Predictions of a model fitted to DFT for possibly hypothetical materials (not simulated directly).

* Rb₂GeO₂S (C2, no. 5): ML-r²SCAN+U and HSE06 static dielectric constant 6.6
* Fe₂C₂N₃H₃F₅ (C2/c, no. 15): ML-r²SCAN+U and HSE06 static dielectric constant 6.6
* GaB₄As₅ (C2, no. 5): ML-DFT (r2SCAN) static dielectric constant 11.2
* CuMnO₃ (R3̄, no. 148): ML-r²SCAN and r²SCAN+rVV10 static dielectric constant 17.7
* Cd₂CuZnO₆ (P2₁/c, no. 14): ML-PBEsol+U static dielectric constant 22.3
* KOCN (Pbcm, no. 57): ML-DFT (r2SCAN) static dielectric constant 5.25
* ScTaAg₃HO₅ (R3̄m, no. 166): ML-r²SCAN and HSE06 static dielectric constant 16.7
* RbHfF5 (Cmce): ML-DFT (r2SCAN) static dielectric constant 8.0
* Zn₂Mg₂(CN₂)N₂ (P6₃/mmc, no. 194): ML-hybrid DFT (HSE06) static dielectric constant 9.6
* AgScF₅ (Immm, no. 71): ML-DFT (r2SCAN) static dielectric constant 8.7
* NiTi₄(AsO₄)₆ (R3̄, no. 148): ML-r²SCAN+U and HSE06 static dielectric constant 12.8
* C₆H₁₅IF₃LiO₃ (P31c, no. 159): ML-r²SCAN and r²SCAN+rVV10 static dielectric constant 3.71
* BaMgNF (P4/nmm, no. 129): ML-DFT (r2SCAN) static dielectric constant 18.8
* Cu₂InGaTe₄ (I4̄, no. 82): ML-r²SCAN and r²SCAN+rVV10 static dielectric constant 13.6
* LiCa₂I₂Cl₂F (P1̄, no. 2): ML-r²SCAN and r²SCAN+rVV10 static dielectric constant 6.39
* NaHgTiNbO₆ (Pc, no. 7): ML-hybrid DFT (HSE06) static dielectric constant 117